Machine-learning estimates, not calculations

{"compound": "monoclinic HfO2", "space_group": "P21/c", "system": "F on O's site next to La on Hf's site", "method": "estimated HSE06", "neutral binding energy [eV]": 5.35}
{"compound": "wurtzite GaN", "system": "As_Ga-H_i pair", "method": "estimated HSE06", "charge-conserving binding energy for As_Ga(0) + H_i(+1) → As_Ga–H_i(+1) [eV]": 1.49}
{"compound": "baddeleyite (ZrO2)", "system": "C occupying one Zr site immediately neighbouring the La-on-Zr substitution", "method": "estimated HSE06", "stabilization energy of the pair in C_Zr(-2) + La_Zr(-1) → C_Zr–La_Zr(-3) [eV]": 0.34}
{"compound": "3C-SiC", "space_group": "F-43m", "system": "first-neighbour pair formed by substitutional S on the C site and an interstitial N atom", "method": "ML-estimated HSE06", "binding energy evaluated at the conduction band's bottom [eV]": 1.04}
{"compound": "corundum (Al2O3)", "system": "Te substituting for O adjacent to the Cl interstitial", "method": "ML-HSE06", "binding energy when E_F lies at mid-gap [eV]": 0.7}
{"compound": "wurtzite AlN", "space_group": "P63mc", "system": "Sr-on-Al substitution paired with a single Fe atom replacing Al at nearest-neighbour distance", "method": "surrogate HSE06", "binding energy (positive if they attract) (Fe_Al(-1) + Sr_Al(-1) → Fe_Al–Sr_Al(-2)) [eV]": -0.34}